Estimated by a model fitted to DFT

formula  functional  remark  work of separation [J m-2]
LaPd3(100) deposited on Ag(111)  estimated r²SCAN+rVV10  -  2.54
Ta2C(0001) deposited on PbO(100)  estimated r²SCAN+rVV10  this method failed a lab check: work of separation  1.05
P63/mmc PtSb(10-11) on Pm-3m PaIr3(100)  estimated r²SCAN+rVV10  -  3.12
cubic CdSe(100) deposited on Rh2S3(100)  estimated r²SCAN+rVV10  -  1.01
MgF2(100) deposited on BaS(100)  estimated r²SCAN+rVV10  -  0.63
AuSn4(110) deposited on MgO(100)  estimated r²SCAN+rVV10  this method failed a lab check: work of separation  0.36
SrTl(111) deposited on trigonal SiO2(01-11)  estimated r²SCAN+rVV10  this method failed a lab check: work of separation  1.73
Fm-3m Ir(111) on Pnma PtSi(101)  estimated r²SCAN+rVV10  -  3.83